{"compound": "In3CrO6", "space_group": "R-3", "method": "ML-r2SCAN+U", "Weiss temperature θW [K]": -10}